compound  space group  case  method  remark  ε(0/-) − Ev [eV]
Ta3Ag9PbSe6S7  No. 29  Sb_S  ML-DD-RSH-CAM  further charges may be stable  1.09